Estimates, from a fitted model

# ML-estimated formation enthalpy [eV/atom]
ordered Li0.5Rb0.5H: -0.33
Fe1 Hf1: -0.29
Sc5 Si4: -0.89
O7 Se3 Si2 Tb4 (I4_1/amd): -3.13
H3 Li1 Mg1: -0.32
Cl2 Li4 Mg1 O2: -2.32
N7 S5: 0.58
Bi1 Pt3: -0.13